## amorphous In35Ga33Pb32 oxide
ML-r2SCAN results
remark: a learned potential made the glass
static dielectric constant: 17

## crystalline NbTiN2 on Al2O3, interfacial oxygen 2 nm⁻²
ML-r2SCAN results
remark: a learned potential made the glass
unrelaxed work of separation: 2.8 J/m²

## amorphous As29Te71
an ML model of a learned potential results
density: 5.6 g/cm³

## amorphous Hf85N11Zr4 oxide
ML-r²SCAN+rVV10 results
remark: a learned potential made the glass
Young's modulus: 147 GPa

## film of Sc3RuC4 on O-terminated diamond(001)
ML-r²SCAN with HSE06 band edges results
remark: this method failed a lab check
electron barrier: 3.7 eV

## C12H9O3PSe (R3c)
ML-r²SCAN+rVV10 results
predicted band gap: 3.6 eV

## B4IrSc (Cmmm)
ML-r2SCAN results
plasma frequency: 3.7 eV

## non-crystalline Si25As18Se57
ML-r²SCAN+D3 results
remark: a learned potential made the glass
formation energy: -0.3 eV/atom

## KScTe2 (Ibam)
ML-r²SCAN and r²SCAN+rVV10 results
static dielectric constant: 13

## orthorhombic MoO3(100) on Ag3VO4(110) (P-43m)
ML-r²SCAN+rVV10 with HSE06 band edges results
valence offset (film less substrate): -2.4 eV

## Sb (Im-3m), dilute In solute
ML-r2SCAN results
heat of solution from its element: -0.1 eV

## PtSc8Sn2 (R-3m)
ML-r2SCAN results
phonon-limited resistivity at 300 K: 131 μΩ cm